Approximate values from a learned model (not simulated directly).

[ML-DFT-HSE06] a-La2O3-Al2O3-Ga2O3 (molar ratio 44:29:27) (remark: a learned potential made the glass): estimated gap with tail states = 4.95 eV
[ML-r²SCAN+D3] a-Te81As10Si9 (remark: a learned potential made the glass): estimated gap without tail states = 0.98 eV
[ML-DFT-HSE06] a-Al2O3-SrO-MgO-SiO2 (molar ratio 28.2:38.5:17.9:15.4) (remark: a learned potential made the glass): estimated gap with tail states = 4.95 eV
[ML-r²SCAN+D3] amorphous Ge33As3S31Se33 (remark: a learned potential made the glass): estimated gap without tail states = 1.86 eV
[ML-DFT-r2SCAN] amorphous Si91Sc9 oxynitride with 11% N (remark: a learned potential made the glass): estimated gap with tail states = 3.78 eV
[ML-DFT-HSE06] a-Se72Sb18Ga6Si4 (remark: a learned potential made the glass): estimated gap without tail states = 1.68 eV
[ML-DFT-HSE06] a-Sb30Si25Te23Se22 (remark: a learned potential made the glass): estimated gap without tail states = 1.62 eV
[ML-DFT-HSE06] a-Te61Sb19Se13Ge7 (remark: a learned potential made the glass): estimated gap without tail states = 1.26 eV
[ML-r²SCAN+D3] a-As48Se40Ga8Si4 (remark: a learned potential made the glass): estimated gap without tail states = 1.53 eV
[ML-DFT-HSE06] a-Se62Ga16Sb13Te9 (remark: a learned potential made the glass): estimated gap without tail states = 1.61 eV
[ML-DFT-HSE06] a-Ta0.58Si0.32La0.1O1.74N0.33 (remark: a learned potential made the glass): estimated gap with tail states = 3.89 eV
[ML-r²SCAN+D3] amorphous Ge18Ga9Te50Si23 (remark: a learned potential made the glass): estimated gap without tail states = 1.22 eV
[ML-r²SCAN+D3] a-Se55As23Ge15Ga7 (remark: a learned potential made the glass): estimated gap without tail states = 1.64 eV
[ML-r²SCAN+D3] a-Te63Sb28Ge9 (remark: a learned potential made the glass): estimated gap without tail states = 0.94 eV
[ML-DFT-r2SCAN] a-SiO2-SrO-Y2O3 (molar ratio 57.9:32.8:9.3) (remark: a learned potential made the glass): estimated gap with tail states = 4.46 eV
[ML-DFT-HSE06] amorphous Sb74Sc13La13 oxide (remark: a learned potential made the glass): estimated gap with tail states = 3.86 eV
[ML-r²SCAN+D3] a-S65Se29Si6 (remark: a learned potential made the glass): estimated gap without tail states = 2.20 eV
[ML-r²SCAN+D3] a-Te58Si38Bi4 (remark: a learned potential made the glass): estimated gap without tail states = 1.36 eV
[ML-DFT-r2SCAN] a-La2O3-Al2O3-SiO2 (molar ratio 67:11.6:21.4) (remark: a learned potential made the glass): estimated gap with tail states = 4.05 eV
[ML-DFT-HSE06] amorphous Si67Mg33 oxide (remark: a learned potential made the glass): estimated gap with tail states = 5.51 eV
[ML-r²SCAN+D3] a-Te48Sb37Ga15 (remark: a learned potential made the glass): estimated gap without tail states = 1.05 eV
[ML-DFT-r2SCAN] a-Si0.67Sc0.22Mg0.11O1.41N0.25 (remark: a learned potential made the glass): estimated gap with tail states = 3.52 eV
[ML-DFT-HSE06] a-TiO2-SrO-Y2O3-SiO2 (molar ratio 39.1:36.8:14.9:9.2) (remark: a learned potential made the glass): estimated gap with tail states = 4.65 eV
[ML-DFT-r2SCAN] a-Al2O3-SiO2-La2O3 (molar ratio 36.4:48.5:15.2) (remark: a learned potential made the glass): estimated gap with tail states = 4.30 eV